Machine-learning estimates, not calculations

tetragonal ZrH2(101) on top of tetragonal Cu2CdGeSe4(001) was studied in ML-r2SCAN+rVV10 (remark: this method failed a lab check: work of separation), where its work of separation (WoS) equals 1.02 J/m^2. hexagonal Ho(10-10) on top of monoclinic CoGe(001) was studied in ML-r2SCAN+rVV10, where its work of separation (WoS) equals 4.13 J/m^2. Pm-3m PdCu3(100) on P63/mmc ZrNi3(0001) was studied in ML-r2SCAN+rVV10, where its work of separation (WoS) equals 3.79 J/m^2. Within ML-r2SCAN+rVV10, SiO2(001) [P4_12_12] on top of orthorhombic Ca2Sn(100) is found to have a work of separation (WoS) of 2.58 J/m^2. Within ML-r2SCAN+rVV10, rhombohedral PtTe(0001) on top of hexagonal WN(0001) is found to have a work of separation (WoS) of 2.27 J/m^2. Fm-3m Ar(110) on Fm-3m SrF2(111) was studied in ML-r2SCAN+rVV10, where its work of separation (WoS) equals 0.12 J/m^2. face-centered cubic Ag(111) on top of rhombohedral CuRhO2(01-12) was studied in ML-r2SCAN+rVV10 (remark: this method failed a lab check: work of separation), where its work of separation (WoS) equals 1.57 J/m^2. tetragonal TaO2(110) on top of hexagonal Hf(0001) was studied in ML-r2SCAN+rVV10, where its work of separation (WoS) equals 3.63 J/m^2. P4/mmm CuAu(110) on Fd-3m MgCu2(111) was studied in ML-r2SCAN+rVV10, where its work of separation (WoS) equals 2.91 J/m^2. Within ML-r2SCAN+rVV10, orthorhombic GeSe(001) on top of tetragonal SnO(001) is found to have a work of separation (WoS) of 0.34 J/m^2. Within ML-r2SCAN+rVV10, P4/mmm MnPd(101) on P42/mnm TiO2(100) (remark: this method failed a lab check: work of separation) is found to have a work of separation (WoS) of 1.22 J/m^2. Within ML-r2SCAN+rVV10, tetragonal Ni3P(110) on top of hexagonal WN(0001) is found to have a work of separation (WoS) of 4.4 J/m^2. Within ML-r2SCAN+rVV10, Fm-3m Ir(111) on P63/mmc Pm(0001) is found to have a work of separation (WoS) of 4.42 J/m^2. Within ML-r2SCAN+rVV10, Pm-3m LuMg(110) on P42/mnm FeGa3(001) (remark: this method failed a lab check: work of separation) is found to have a work of separation (WoS) of 2.76 J/m^2. defect chalcopyrite ZnAl2Te4(100) on top of tetragonal BaHfN2(001) was studied in ML-r2SCAN+rVV10, where its work of separation (WoS) equals 0.45 J/m^2. Fd-3m ZnAl2O4(110) on Pnma CaSnO3(100) was studied in ML-r2SCAN+rVV10, where its work of separation (WoS) equals 3.22 J/m^2. Within ML-r2SCAN+rVV10, orthorhombic CuTe(001) on top of orthorhombic Bi2TeO6(110) (remark: this method failed a lab check: work of separation) is found to have a work of separation (WoS) of 0.33 J/m^2. Within ML-r2SCAN+rVV10, cubic ScPt3(100) on top of cubic Ir3Ge7(100) is found to have a work of separation (WoS) of 3.34 J/m^2. P2/c GdTaO4(001) on P-31m BaSb2O6(10-12) was studied in ML-r2SCAN+rVV10, where its work of separation (WoS) equals 1.59 J/m^2. cubic Laves phase ZrW2(100) on top of hexagonal ZnO(11-20) was studied in ML-r2SCAN+rVV10 (remark: this method failed a lab check: work of separation), where its work of separation (WoS) equals 3.13 J/m^2. Within ML-r2SCAN+rVV10, orthorhombic BiTi8O7(010) on top of hexagonal Hf(0001) is found to have a work of separation (WoS) of 2.87 J/m^2. hexagonal Sr(10-10) on top of palmierite-type Ba3P2O8(01-15) was studied in ML-r2SCAN+rVV10 (remark: this method failed a lab check: work of separation), where its work of separation (WoS) equals 0.83 J/m^2. Within ML-r2SCAN+rVV10, P-6m2 ZrTe(10-10) on P-4m2 Ga2AsP(001) [zincblende (100)] (remark: this method failed a lab check: work of separation) is found to have a work of separation (WoS) of 0.64 J/m^2. Within ML-r2SCAN+rVV10, Fm-3m CaS(100) on P21/m ZrSe3(001) is found to have a work of separation (WoS) of 0.34 J/m^2.